Estimates, from a fitted model

For each compound: ML-estimated band gap [eV]; ML-estimated volume per atom [Å³]
tin indium sulfide Sn0.96In0.04S 1.09 24.7
K1 O12 S2 Ta3 4.01 14.58
Cs3 Li9 P4 S16 3.70 22.9
CsMg4In5Te12 1.68 34.8
hafnium zirconium oxide Hf0.6Zr0.4O2 5.23 11.66
beryllium zinc oxide Be0.32Zn0.68O 4.28 10.18
BiTeF 0.70 25.6
cesium vanadium copper selenide Cs2VCuSe4 1.42 32.0
P1 S1 Sc1 Se3 1.73 24.2
zinc tungsten molybdenum oxide ZnW0.8Mo0.2O4 3.39 11.45
ScAgP2O7 4.77 12.66
indium copper selenide In1.48Cu0.52Se2.6 1.04 26.5
H2 Na3 O15 Ru1 V4 1.72 12.58
As1 Br2 S5 Tb3 2.33 24.5
C1 Mn1 O2 4.29 11.81
titanium zirconium oxide Ti0.47Zr0.53O2 3.63 11.21
CeErS2.55O0.45 1.59 21.8
aluminum copper selenide Al1.3Cu0.7Se2.6 1.89 22.6
Cd4Si0.2Ge0.8Te6 1.11 32.2
ZnLiBS3 3.72 17.72
Cl1 In1 O4 Pb3 2.91 19.67
sodium silver tin selenide Na3AgSnSe4 1.84 26.2
zinc manganese rhenium oxide ZnMn0.4Re1.6O8 3.06 16.17
Mg12 S16 Se5 Sr9 3.94 22.6
Cu0.55Al1.45Se1.9 [I-42d] 2.68 22.7
As0.1P0.9 0.39 19.95
O4 Se4 Ti1 Tm4 0.27 18.43
As2 B3 K1 S10 2.75 22.2
AgBiPb0.3Eu0.7Se3 0.73 26.6
lanthanum magnesium sulfide La2MgS4 2.87 23.4
CuBiPdS3 0.74 20.4
Gd1.96Eu0.04ZnS4 2.73 23.0